A fitted model's guesses for possibly hypothetical materials (not first-principles results).

- PdZrF6 [Fm-3m], (100) surface, from the bulk band edges: ML-DFT-HSE06 ionization potential (IP) 9.58 eV
- cubic AsCoTe [P213], (221)-oriented surface, from the bulk band edges: ML-DFT-r2SCAN ionization potential (IP) 5.12 eV
- EuAl35ON35 [P3m1], (10-13) surface, from the bulk band edges: ML-DFT-r2SCAN ionization potential (IP) 3.76 eV
- trigonal F6GaKPd [P-31c], (0001)-oriented surface, from the bulk band edges: ML-DFT-HSE06 ionization potential (IP) 6.73 eV
- orthorhombic BaS3Zr [Pnma], (101)-oriented surface, from the bulk band edges: ML-r²SCAN+rVV10 ionization potential (IP) 5.77 eV
- rhombohedral Ga3O7Ta [R3m], (11-20)-oriented surface, from the bulk band edges: ML-DFT-HSE06 ionization potential (IP) 8.82 eV
- CdZnS2 [P3m1], (11-20) surface, from the bulk band edges: ML-DFT-HSE06 ionization potential (IP) 6.52 eV
- tetragonal O9S2Sb2 [P41212], (001)-oriented surface, from the bulk band edges: ML-DFT-HSE06 ionization potential (IP) 7.62 eV